Machine-learning estimates for possibly hypothetical materials (not calculations):

crystal  symmetry  system  functional  remark  ΔEf of the defect at midgap under optimal growth conditions for its formation [eV]
Ru2SeS3  P21  In_Ru center  an ML model of the study of a defect (r2SCAN, against HSE06's band edges)  further charges may be stable  1.47